Machine-learning estimates, not calculations

Task: estimate the ML-estimated HSE06 result for Ti incorporated on the Hf sublattice paired with interstitial vanadium in monoclinic HfO₂ (remark: shallow levels aren't counted).
Answer: transition level above valence band (+1/0) 3.55 eV

Task: estimate the surrogate HSE06 result for Al on C's site next to Sc on Si's site in 4H-SiC (space group P63mc) (remark: shallow levels aren't counted).
Answer: transition level above valence band (+2/+1) 0.37 eV

Q: What does ML-predicted HSE06 give for Br on Ge's site next to interstitial Co in diamond-cubic Ge (space group Fd-3m) (remark: shallow levels aren't counted)?
A: The transition level above valence band (+2/+1) is 0.32 eV.

Task: estimate the surrogate HSE06 result for Be on Al's site next to interstitial N in wurtzite AlN (space group P63mc) (remark: shallow levels aren't counted).
Answer: transition level above valence band (+1/0) 1.36 eV

Q: What does ML-estimated HSE06 give for B on Zr's site next to Sn on Zr's site in monoclinic ZrO2 (space group P21/c) (remark: shallow levels aren't counted)?
A: The transition level above valence band (+1/0) is 0.81 eV.

Task: estimate the ML-predicted HSE06 result for the F_{N}–Zr_{Ga} pair in wurtzite GaN (remark: shallow levels aren't counted).
Answer: transition level above valence band (+3/+1) 1.89 eV

Task: estimate the surrogate HSE06 result for W on La's site next to interstitial vanadium (V, which isn't a vacancy) in hexagonal La2O3 (space group P-3m1) (remark: shallow levels aren't counted).
Answer: transition level above valence band (+2/+1) 3.83 eV

Q: What does ML-predicted HSE06 give for the Nb_{Si}–Liᵢ pair in α-quartz SiO₂ (remark: shallow levels aren't counted)?
A: The transition level above valence band (+1/0) is 4.59 eV.

Q: What does surrogate HSE06 give for the Ge_{Mg}–Hᵢ pair in B1 MgO (remark: shallow levels aren't counted)?
A: The transition level above valence band (+3/+1) is 3.27 eV.

Task: estimate the ML-predicted HSE06 result for the C_{Al}–Mn_{Al} pair in theta-Al₂O₃ (remark: shallow levels aren't counted).
Answer: transition level above valence band (+1/0) 2.62 eV

Q: What does surrogate HSE06 give for the C_{Ga}–Mo_{Ga} pair in zinc-blende GaAs (space group F4̄3m) (remark: shallow levels aren't counted)?
A: The transition level above valence band (+2/+1) is 0.54 eV.

Q: What does ML-predicted HSE06 give for N on S's site next to Si on Mo's site in 2H-MoS2 (space group P63/mmc) (remark: shallow levels aren't counted)?
A: The transition level above valence band (0/-1) is 0.21 eV.

Q: What does surrogate HSE06 give for the V_{N}–Naᵢ pair in hexagonal BN (remark: shallow levels aren't counted)?
A: The transition level above valence band (0/-1) is 5.28 eV.

Task: estimate the surrogate HSE06 result for the Mn_{Al}–Na_{Al} pair in B3 AlAs (remark: shallow levels aren't counted).
Answer: transition level above valence band (+1/0) 0.21 eV

Task: estimate the estimated HSE06 result for Cr on C's site next to Mg on C's site in C (space group Fd-3m) (remark: shallow levels aren't counted).
Answer: transition level above valence band (+2/+1) 0.43 eV

Task: estimate the ML-predicted HSE06 result for Ba on W's site next to F on Se's site in 2H-WSe2 (space group P63/mmc) (remark: shallow levels aren't counted).
Answer: transition level above valence band (+1/0) 0.21 eV

Task: estimate the ML-predicted HSE06 result for the Ga_{N}–Siᵢ pair in Si₂N₂O (space group Cmc2₁) (remark: shallow levels aren't counted).
Answer: transition level above valence band (-1/-2) 5.38 eV

Task: estimate the ML-estimated HSE06 result for the Mo_{Ga}–Oᵢ pair in beta-Ga₂O₃ (space group C2/m) (remark: shallow levels aren't counted).
Answer: transition level above valence band (+2/+1) 1.36 eV

Q: What does ML-HSE06 give for the Re_{Zr}–Liᵢ pair in HfZrO₄ (space group Pc) (alloy in an ordered configuration) (remark: shallow levels aren't counted)?
A: The transition level above valence band (-2/-3) is 5.34 eV.

Task: estimate the ML-predicted HSE06 result for the Lu_{In}–O_{Zn} pair in InGaZnO₄ (space group P2/m) (alloy in an ordered configuration) (remark: shallow levels aren't counted).
Answer: transition level above valence band (+1/0) 1.58 eV

Q: What does surrogate HSE06 give for the F_{O}–Se_{O} pair in wurtzite BeO (space group P6₃mc) (remark: shallow levels aren't counted)?
A: The transition level above valence band (-1/-3) is 8.84 eV.

Task: estimate the ML-estimated HSE06 result for Te on O's site next to a vacancy of Sc in cubic Sc2O3 (space group Ia-3) (remark: shallow levels aren't counted).
Answer: transition level above valence band (+3/+2) 1.48 eV

Task: estimate the ML-estimated HSE06 result for the Mo_{Ca}–Fᵢ pair in alpha-CaF₂ (remark: shallow levels aren't counted).
Answer: transition level above valence band (0/-1) 6.68 eV

Q: What does ML-HSE06 give for Ca on Y's site next to Ta on Y's site in cubic Y2O3 (space group Ia-3) (remark: shallow levels aren't counted)?
A: The transition level above valence band (-1/-2) is 5.65 eV.